Within ML-r²SCAN+rVV10, BaCeS2 (space group P63/mmc) is found to have a volume of 28 Å³ per atom. Within ML-HSE06, a Li substitutional on Mg in rhombohedral GaBeMg2F9 (space group R-3m, No. 166) (remark: further charges may be stable) is found to have a transition level below conduction band (+1/0) of 8.2 eV.